Estimated by a model fitted to DFT

ML-predicted r²SCAN+rVV10 predicts that Ba₂Nb₅O₉ (001) deposited on AuSn₄ (010) has an interface separation energy of 0.99 J/m². ML-predicted r²SCAN+rVV10 predicts that Ag₂BaSnSe₄ (010) deposited on GaSb (111)B has an interface separation energy of 0.72 J/m². ML-predicted r²SCAN+rVV10 gives YB₄ (001) deposited on Na (111) an interface separation energy of 2.12 J/m². ML-predicted r²SCAN+rVV10 gives R-3m LiPb(11-20) on P-3m1 Ba3MgNb2O9(11-20) (remark: this method failed a lab check: work of separation) an interface separation energy of 0.85 J/m².